Estimates, from a fitted model

Columns: ML-estimated thermal conductivity λ [W/(m K)]; ML-estimated bulk modulus [GPa]; ML-estimated enthalpy of formation [eV/atom]; ML-estimated characteristic Debye temperature [kelvins]; ML-estimated volume per atom V₀ [Å³]
HgBi₄Pb₂S₉ is 0.58 42.4 -0.37 183 24.9
BeAl₁.₈₆Cr₀.₁₄O₄ is 16 230 -3.3 984 8.43
ErZn₄B₃Pt₁₀ is 20 209 -0.56 272 14.03
BaSr₂As₂ is 1.9 31.2 -1.3 204 35.5
Al₀.₁Ga₀.₉N is 32 200 -0.8 638 11.42
K₂Cu₀.₀₆Ag₀.₉₄P is 1.2 22.6 -0.40 200 28.2
Nd₀.₁₅Tm₂.₈₅TaO₇ [Fm3̄m, cubic] is 1.2 153 -3.7 420 12.97
As₀.₉BiN₀.₁ is 2.3 47.9 0.04 171 27.1
K₂Cd₆Tl₃SnBr₂₁ is 0.36 15.5 -1.1 127 32.1
CuGa₀.₇₃Al₀.₂₇O₂ is 4.9 190 -1.8 504 10.98
Li₂Mg₄ZnSn₃ is 4.6 42.5 -0.28 312 22.9
MnCu₄Se₇ is 4.6 62 -0.27 222 20.2
LaCoSeO is 2.5 75 -2.1 257 18.15
Dy₂Nb₆Ni₉SnS₂₉ is 1.5 66 -1.0 329 18.31
Cs₂Hf₃Zr₄TeO₁₈ is 2.0 137 -3.3 428 14.41
LiPr₂(SiN₂)₂F₃ is 2.4 110 -2.4 460 12.93